Neural-network predictions for known or invented materials.

lanthanum metaborate (space group No. 14) was studied in ML-hybrid DFT (HSE06), where its high-frequency dielectric constant equals 3.26.

Ho3AsON4 (space group I4/mcm) was studied in ML-hybrid DFT (HSE06), where its high-frequency dielectric constant equals 6.13.

Within ML-HSEsol, sodium lanthanum sulfide (space group No. 166) is found to have a high-frequency dielectric constant of 4.63.

MgBe4TeSe4 (space group No. 4) was studied in ML-r2SCAN and r2SCAN+rVV10, where its high-frequency dielectric constant equals 5.50.